# Values estimated by a neural network for possibly hypothetical materials (not simulated directly)

orthorhombic Mo₂C(010) deposited on rock-salt HoAs(100) by ML-r2SCAN+rVV10 (remark: this method failed a lab check) => work of separation W_sep 2.53 J m⁻²
orthorhombic CrB(111) deposited on hexagonal Si₃N₄(101̄0), fit 2 by ML-r2SCAN+rVV10 (remark: this method failed a lab check) => work of separation W_sep 2.57 J m⁻²
tetragonal V₅Si₃(110) deposited on cubic SiGe(110) by ML-r2SCAN+rVV10 (remark: this method failed a lab check) => work of separation W_sep 3.38 J m⁻²
Pbca HfO2(010) on I4mm BaSrTi2O6(110) [perovskite (100)] by ML-r2SCAN+rVV10 (remark: this method failed a lab check) => work of separation W_sep 2.56 J m⁻²
monoclinic TiO(201̄) deposited on orthorhombic CsPbBr₃(010) by ML-r2SCAN+rVV10 (remark: this method failed a lab check) => work of separation W_sep 1.24 J m⁻²
tetragonal ZnF₂(101) deposited on trigonal Nd₂O₂S(0001) by ML-r2SCAN+rVV10 (remark: this method failed a lab check) => work of separation W_sep 1.38 J m⁻²
hexagonal Zr₅Al₃C(0001) deposited on cubic InP(110) by ML-r2SCAN+rVV10 (remark: this method failed a lab check) => work of separation W_sep 2.47 J m⁻²
monoclinic SrNb₂O₆(101) deposited on rhombohedral Al₂O₃(011̄2) by ML-r2SCAN+rVV10 (remark: this method failed a lab check) => work of separation W_sep 1.42 J m⁻²
P-6m2 MoP(0001) on P63/mmc InSe(0001), fit 2 by ML-r2SCAN+rVV10 (remark: this method failed a lab check) => work of separation W_sep 1.92 J m⁻²
orthorhombic GeS(100) deposited on rhombohedral Al₂O₃(0001) by ML-r2SCAN+rVV10 (remark: this method failed a lab check) => work of separation W_sep 0.67 J m⁻²
P63/mmc BN(0001) on I4/mmm Pt2Si(101) by ML-r2SCAN+rVV10 (remark: this method failed a lab check) => work of separation W_sep 0.45 J m⁻²
cubic Si(111) deposited on cubic BaSe(100) by ML-r2SCAN+rVV10 (remark: this method failed a lab check) => work of separation W_sep 0.94 J m⁻²
cubic AcH₂(110) deposited on monoclinic B₄C(010) by ML-r2SCAN+rVV10 (remark: this method failed a lab check) => work of separation W_sep 2.81 J m⁻²
P63mc AlN(10-10) on R-3 Y6WO12(11-20) by ML-r2SCAN+rVV10 (remark: this method failed a lab check) => work of separation W_sep 1.81 J m⁻²
monoclinic LaTaO₄(001) deposited on hexagonal WC(101̄1), fit 3 by ML-r2SCAN+rVV10 (remark: this method failed a lab check) => work of separation W_sep 2.10 J m⁻²
cubic BaF₂(111) deposited on cubic SrTiO₃(100) by ML-r2SCAN+rVV10 (remark: this method failed a lab check) => work of separation W_sep 0.92 J m⁻²
orthorhombic PtO₂(010) deposited on γ′-Cu₃Al(001) by ML-r2SCAN+rVV10 (remark: this method failed a lab check) => work of separation W_sep 3.73 J m⁻²
Fm-3m Au(110) on R-3m RbLuO2(0001) by ML-r2SCAN+rVV10 (remark: this method failed a lab check) => work of separation W_sep 0.59 J m⁻²
trigonal PtS₂(0001) deposited on rhombohedral Al₆Ge₅(112̄0) by ML-r2SCAN+rVV10 (remark: this method failed a lab check) => work of separation W_sep 0.87 J m⁻²
Pnma ScAlO3(100) on Ia-3 Yb2O3(110) by ML-r2SCAN+rVV10 (remark: this method failed a lab check) => work of separation W_sep 2.00 J m⁻²
cubic SrTe(100) deposited on cubic Ge(100) by ML-r2SCAN+rVV10 (remark: this method failed a lab check) => work of separation W_sep 0.64 J m⁻²
γ′-Cu₃Al(001) deposited on rhombohedral Bi₂Te₃(0001) by ML-r2SCAN+rVV10 (remark: this method failed a lab check) => work of separation W_sep 0.72 J m⁻²
Fm-3m CaO(100) on Ima2 Ba2In2O5(100) by ML-r2SCAN+rVV10 (remark: this method failed a lab check) => work of separation W_sep 1.19 J m⁻²
hexagonal WB₂(0001) deposited on orthorhombic P(010) by ML-r2SCAN+rVV10 (remark: this method failed a lab check) => work of separation W_sep 2.95 J m⁻²